Predictions of a model fitted to DFT for possibly hypothetical materials.

ML-r2SCAN run on ordered Ni2Sn0.5Ge0.5 in P21/m, no. 11 finished: E_form = -0.15 eV per atom
an ML model of a dielectric-dependent hybrid + SOC run on PbTi0.25Ge0.75O3/NaSbO3 heterojunction (substrate: La0.5Bi0.5ScO3(001)) (remark: this method failed a lab check) finished: valence-band edge of the first layer above that of the second layer = 1.42 eV
ML-r2SCAN run on amorphous Al82Ta10Si8 oxide (remark: a learned potential made the glass) finished: formation energy per atom (ΔEf) = -3.08 eV per atom
ML-r2SCAN run on strontium iron plutonium oxide SrFePuO6 in P-31c, no. 163, (2-1-12) facet, from the bulk band edges finished: VBM depth below vacuum = 6.36 eV
ML-r2SCAN+U run on Mg2O3(OH) in Pmc21 finished: mh = 6.5 m_e
ML-r2SCAN run on crystalline Pb3MoAu4 on amorphous HfO2 (remark: a learned potential made the glass) finished: unrelaxed W_sep = 0.63 J/m2
ML-r2SCAN with HSE06's shift run on glassy Hf0.74Ga0.11Mg0.1La0.05OxNy (N/(N+O) = 0.25) (remark: a learned potential made the glass; this method failed a lab check) finished: estimated Tauc gap = 3.84 eV
ML-r2SCAN with HSE06 band edges run on film of YNi on Si(110), with segregated Ga (remark: this method failed a lab check) finished: n-SBH = 0.46 eV
ML-r2SCAN+rVV10 with HSE06 band edges run on KBr(001) covered by Pt(001) finished: n-SBH = 2.69 eV
ML-PBEsol run on calcium neodymium oxide CaNd2O4 in Pnma, no. 62 finished: electronic contribution to the dielectric constant = 4.58
ML-r2SCAN+rVV10 run on BaZn2GeO in I222 finished: K0 = 68 GPa
ML-r2SCAN+D4 run on LiBi4Nb3O14 in Pnma, temperature: 300 finished: isotopically pure average lattice thermal conductivity at 300 K (r2SCAN, BTE) = 1.19 W m-1 K-1
ML-r2SCAN run on ReMnFeCoIr2 in C2/m finished: K0 = 236 GPa
ML-r2SCAN run on glassy Al0.48Si0.28Ta0.24O1.88 (remark: a learned potential made the glass) finished: estimated Eg including tail states = 3.83 eV
ML-r2SCAN+rVV10 run on bilayer MnS (remark: this method failed a lab check) finished: reversible work of separation per unit interface area = 0.381 J/m2
ML-r2SCAN+rVV10 with HSE06 band edges run on Y(0001) on YVO4(100) (zircon structure) finished: n-SBH = 0.28 eV